Approximate values from a learned model for real and hypothetical materials (not simulated directly).

We ran ML-hybrid DFT (HSE06) on the (001) surface of LaOF (P4/nmm) (from the bulk band edges) and found that its ionization potential (IP) is 7.56 eV.